Please note that all values here are machine-learned estimates of the indicated method's results, not actual calculations or measurements. Some random noise has been added.

Modelling H substituting for O with the C_i defect as its nearest neighbour in ZrSiO4 with ML-predicted HSE06, one finds that the pair binding energy (neutral charge states, negative if unbound) is 2.7 eV.
Result for substitutional Ge on the C site immediately neighbouring substitutional W in diamond, ML-predicted HSE06 level, pairing energy (isolated neutral defects minus neutral pair, positive if bound): about -0.87 eV.
Q: What is the ML-predicted HSE06 defect binding energy (pair and separate parts all uncharged, positive means bound) for the 1NN complex of Zn at an interstitial site with Co occupying one Zn site in ZnS? A: about 1.6 eV.
The ML-predicted HSE06 data give the pair dissociation energy (energy needed to split the neutral pair into isolated neutral defects) for interstitial Li and Sc substituting for Sn in adjacent positions in the rutile SnO2 lattice as about 2.6 eV.
The ML-predicted HSE06 association energy (energy released on pairing, with all species neutral) for a single Sn atom replacing Ti directly beside an interstitial O atom in TiO2 (P42/mnm) is 0.07 eV.
In this work, the defect-pair binding energy (all species neutral, positive for attraction) for interstitial Cr next to a single Pt interstitial in bixbyite Sc2O3 at the ML-predicted HSE06 level is 1.1 eV.
The entry for interstitial W and the Ni_Al substitutional defect in adjacent positions in the θ-Al2O3 lattice records the ML-predicted HSE06 pair binding energy (neutral charge states, negative if unbound) as 5.69 eV.
The short answer is that the ML-predicted HSE06 pair dissociation energy (energy needed to split the neutral pair into isolated neutral defects) for Re on the W sublattice in the first coordination shell of Ti occupying one W site in monolayer WSe2 is about 1.0 eV.
ML-predicted HSE06 puts the defect-pair binding energy for a single P atom replacing N and one Te atom in place of a host N atom in adjacent positions in the β-Si3N4 lattice (remark: all defects neutral) at 0.8 eV.
For a system consisting of the S_i defect and substitutional Ru on the Ga site side by side in GaP, the ML-predicted HSE06 neutral complex binding energy is 0.8 eV.
The ML-predicted HSE06 neutral complex binding energy for the 1NN complex of Cd substituting for N with Mo at a site normally held by N in Si2N2O (Cmc21) is 1.2 eV.
For an extra Mn atom between lattice sites taken up by the V_La defect in hexagonal La2O3, we find the ML-predicted HSE06 binding energy (cost of moving the two defects far apart, all species neutral) to be 6.6 eV.
Next is an interstitial Zr atom paired with an extra Nb atom between lattice sites at nearest-neighbour distance in ZrO2 (P21/c), where ML-predicted HSE06 puts the pair binding energy (energy of the isolated neutral defects minus that of the neutral pair) at about -0.2 eV.
Note on Br on the O sublattice with Te substituting for O as its nearest neighbour in α-Al2O3: pair stabilization energy (energy saved by combining two neutral defects into a neutral complex) with ML-predicted HSE06 is 0.2 eV.
System: a pair of adjacent defects in wurtzite ZnO comprising substitutional Ti on the Zn site and Cl on the O sublattice; functional: ML-predicted HSE06; pair binding strength (energy by which the neutral pair lies below its separate neutral constituents): -1.27 eV.
